Estimates, from a fitted model

For each compound: ML-estimated highest phonon frequency ω_max [cm⁻¹]; ML-estimated melting point [K]; ML-estimated Debye temperature Θ_D [K]; ML-estimated bulk modulus [GPa]; ML-estimated atomic volume [Å³ per atom]
K2NaSc0.97Ce0.03F6 = 530 1200 394 41.8 15.3
In₂Nb₂Nd₂Ni₄O₁₅ = 760 1900 454 169 11.6
BGdTe₃ = 630 1200 176 35.5 28
Nd2MnNiO6 = 640 1900 426 170 11.3
F₁₂PdSe₂Te = 690 480 190 16.8 15.7
IrMgO₃ = 680 1700 452 192 10.3
Ga₃Rb₂Se₆ = 290 1000 172 20.2 29
CNO₅Rb₃Tl₂ = 1700 760 158 25.3 20
Na6NiI8 = 180 740 146 15.2 34
AlLuS₃ = 460 1500 275 56 22
CsF₁₀Y₃ = 500 1400 355 72 14.7
CuS₄Sb₂ = 350 780 212 30.7 23
NaVOF3.8H0.2 = 1300 600 298 21.6 13.5
Ni2Sn (Fm-3m) = 250 1300 301 153 13.5
Eu₃.₈₅La₀.₁₅Bi₃ = 130 1600 156 39.6 35
IrO₂Rb = 580 1600 313 118 14.6